Machine-learning estimates, not calculations

Task: estimate the estimated r2SCAN+rVV10 result for orthorhombic YGe$_3$(010)/tetragonal BaWO$_4$(001) (remark: this method failed a lab check: work of separation).
Answer: work of separation 1.23 J/m²

Q: What does estimated r2SCAN+rVV10 give for Pbcn MgTe2O5(010) on P42/mnm TiO2(100)?
A: The work of separation is 0.57 J/m².

Q: What does estimated r2SCAN+rVV10 give for A15 Cr$_3$Si(100)/SiC(100) [F$\bar{4}$3m] (remark: this method failed a lab check: work of separation)?
A: The work of separation is 5.71 J/m².

Q: What does estimated r2SCAN+rVV10 give for I4/mcm Nb5Si3(100) on Im-3m Nb(100)?
A: The work of separation is 4.27 J/m².

Task: estimate the estimated r2SCAN+rVV10 result for tetragonal WSi$_2$(110)/cubic Pd$_3$Sn(100).
Answer: work of separation 4.06 J/m²

Task: estimate the estimated r2SCAN+rVV10 result for P213 FeSi(110) on P-4m2 CdZnTe2(112) [zincblende (110)].
Answer: work of separation 1.37 J/m²

Q: What does estimated r2SCAN+rVV10 give for fcc Cu(100)/tetragonal Ag$_2$BaGeS$_4$(100) (remark: this method failed a lab check: work of separation)?
A: The work of separation is 1.29 J/m².

Q: What does estimated r2SCAN+rVV10 give for cubic V$_3$Sn(110)/monoclinic Ba$_3$As$_{14}$(010) (remark: this method failed a lab check: work of separation)?
A: The work of separation is 3.46 J/m².

Task: estimate the estimated r2SCAN+rVV10 result for rhombohedral PdCoO$_2$(01$\bar{1}$2)/orthorhombic BaAg$_2$(011).
Answer: work of separation 1.61 J/m²

Q: What does estimated r2SCAN+rVV10 give for Pm-3m Cu3Au(110) on Fm-3m Co(111)?
A: The work of separation is 2.99 J/m².

Q: What does estimated r2SCAN+rVV10 give for tetragonal Hf$_2$Ge(211)/tetragonal Ni$_3$P(110)?
A: The work of separation is 3.35 J/m².

Task: estimate the estimated r2SCAN+rVV10 result for cubic InAs(100)/emplectite BiCuS$_2$(001).
Answer: work of separation 0.51 J/m²

Q: What does estimated r2SCAN+rVV10 give for P6/mmm AlB2(10-11) on P63/mmc MoSe2(0001) (remark: this method failed a lab check: work of separation)?
A: The work of separation is 0.4 J/m².

Task: estimate the estimated r2SCAN+rVV10 result for tetragonal AgAlS$_2$(101)/orthorhombic SiSe$_2$(110).
Answer: work of separation 0.38 J/m²

Task: estimate the estimated r2SCAN+rVV10 result for α-Ti$_2$Se(110)/trigonal TiSe$_2$(0001).
Answer: work of separation 2.32 J/m²

Task: estimate the estimated r2SCAN+rVV10 result for Fd-3m MgRh2O4(100) on P4/nmm BaHCl(101).
Answer: work of separation 1.65 J/m²

Task: estimate the estimated r2SCAN+rVV10 result for bcc Li(100)/tetragonal Nb$_3$Si$_2$(100).
Answer: work of separation 2.28 J/m²

Q: What does estimated r2SCAN+rVV10 give for cubic HfRu(110)/trigonal HfS$_2$(0001) (remark: this method failed a lab check: work of separation)?
A: The work of separation is 1.72 J/m².

Q: What does estimated r2SCAN+rVV10 give for B20 PdGa(100)/tetragonal CuAl$_2$(101)?
A: The work of separation is 2.45 J/m².

Task: estimate the estimated r2SCAN+rVV10 result for Im-3m V(100) on F-43m AlAs(110) (remark: this method failed a lab check: work of separation).
Answer: work of separation 2.76 J/m²

Task: estimate the estimated r2SCAN+rVV10 result for trigonal SiTe$_2$(10$\bar{1}$0)/cubic Cs$_2$TeCl$_6$(110) (remark: this method failed a lab check: work of separation).
Answer: work of separation 0.15 J/m²

Q: What does estimated r2SCAN+rVV10 give for hexagonal Hf(0001)/tetragonal InGaSb$_2$(100) [zincblende (110)] (remark: this method failed a lab check: work of separation)?
A: The work of separation is 2.25 J/m².

Task: estimate the estimated r2SCAN+rVV10 result for cubic ErSb(100)/orthorhombic YCuS$_2$(100) (remark: this method failed a lab check: work of separation).
Answer: work of separation 0.62 J/m²

Q: What does estimated r2SCAN+rVV10 give for R32 Ni3Se2(10-11) on P213 FeSi(110) (remark: this method failed a lab check: work of separation)?
A: The work of separation is 1.82 J/m².